Estimates for ideal, clean interfaces

Within estimated r2SCAN+rVV10, Fm-3m LaSb(100) on I4/mmm Ba2ZrO4(001) (remark: this method failed a lab check: work of separation) is found to have an ideal work of separation of 0.55 J m-2. Within estimated r2SCAN+rVV10, C2/m CuNbO<sub>3</sub>(110) covered by Pm-3m BaSnO<sub>3</sub>(100) is found to have an ideal work of separation of 1.43 J m-2.